Caption: cubic RbTl (Fd-3m) unit cell. ML-estimated C11: 22.3 GPa.